compound  functional  unrelaxed work of adhesion [J m-2]
Ir (100)–BiOI monolayer interface  ML-r2SCAN+rVV10  1.0
IrO₂ (110)–Bi₂Se₃ monolayer interface  ML-r2SCAN+rVV10  1.1
NbS₂–phosphorene monolayer interface  ML-r2SCAN+rVV10  0.4
Mo (110)–PdSe₂ monolayer interface  ML-r2SCAN+rVV10  4.6
Ag (100)–HfS₂ monolayer interface  ML-r2SCAN+rVV10  0.8
TiTe₂–HfSe₂ monolayer interface  ML-r2SCAN+rVV10  0.3
Fe (110)–GaSe monolayer interface  ML-r2SCAN+rVV10  1.1
Nb₂CS₂–MoSi₂N₄ monolayer interface  ML-r2SCAN+rVV10  0.3
HfN (100)–MoSe₂ monolayer interface  ML-r2SCAN+rVV10  1.3
Ru (101̄1)–HfS₂ monolayer interface  ML-r2SCAN+rVV10  1.9
monolayer WSSe (Se side down) on Au(111)  ML-r2SCAN+rVV10  0.6
Ga (010)–α-In₂Se₃ monolayer (octahedral In down) interface  ML-r2SCAN+rVV10  1.8
monolayer ZrNCl on PtTe  ML-r2SCAN+rVV10  0.2
Ru (101̄1)–InSe monolayer interface  ML-r2SCAN+rVV10  3.6
Pb (111)–PbI₂ monolayer interface  ML-r2SCAN+rVV10  0.3
RhTe₂–GaS monolayer interface  ML-r2SCAN+rVV10  0.2